At the ML-r2SCAN meta-GGA level, a (001)-oriented surface of monoclinic barium metasilicate (BaSiO3) in P21/m (from the bulk band edges) shows an ionization potential (IP) of 5.5 eV.
According to ML-r2SCAN meta-GGA, a (110)-oriented surface of monoclinic strontium hypophosphite (Sr(H2PO2)2) in C2/c has an ionization potential (IP) of 6.9 eV.
According to ML-r2SCAN+rVV10, CuPd(110) on Ta2C(01−11) (anti-CdI2 structure) (remark: this method failed a lab check) has a reversible work per unit area to separate the interface into two free surfaces of 3.8 J m-2.
At the ML-r2SCAN+rVV10 level, the (100) surface of Sc5AsAu6 in Immm shows a surface energy per unit area of 1.3 J m-2.
At the ML-r2SCAN+rVV10 level, monoclinic NiSbAs3C2 in C2/m shows an enthalpy of formation of 0.0 eV/atom.
According to ML-r2SCAN+rVV10, amorphous La58Nb28Ni14 oxide (remark: a learned potential made the glass) has a formation energy per atom of -3.3 eV/atom.
At the ML-r2SCAN+rVV10 level, glassy (B2O3)0.333(MgO)0.551(Ta2O5)0.116 (remark: a learned potential made the glass) shows a density of 4.0 g/cm³.
According to ML-r2SCAN with HSE06 band edges, N_O in monoclinic scandium disilicate (Sc2Si2O7) in C2/m (remark: further charges may be stable) has a (1-/0) charge transition level above the VBM of 2.9 eV.
At the ML-r2SCAN meta-GGA level, TiPd14Sn in P4/mmm shows an enthalpy of formation of -0.3 eV/atom.
According to ML-r2SCAN meta-GGA, amorphous Ta73Ge19Nb8 oxide (remark: a learned potential made the glass) has a static dielectric constant ε_0 of 16.
According to ML-r2SCAN+D4, orthorhombic Be2SiS2Br4(010) in Ibam has an ionization potential (IP) of 6.6 eV.
According to ML-r2SCAN meta-GGA, the (100) surface of Mg2Sn2AsP3 in C2 has an ionization potential (IP) of 5.3 eV.
According to ML-r2SCAN, quasi-harmonic to first order, Si7Ni8Ge in Pmmm has a r²SCAN orientation-averaged coefficient of linear thermal expansion at 300 K of 10 ppm/°C.
According to ML-G0W0 with spin-orbit coupling, monoclinic Na2Sr8Te9 in P2/m has an estimated band-gap energy of 3.0 eV.
According to ML-r2SCAN+rVV10, amorphous Ta96Ba4 oxide (remark: a learned potential made the glass) has a tensile modulus of 89 GPa.
At the ML-r2SCAN with HSE06 band edges level, NbRh on CdSe(0001) (remark: this method failed a lab check) shows an n-type Schottky barrier height of -0.3 eV.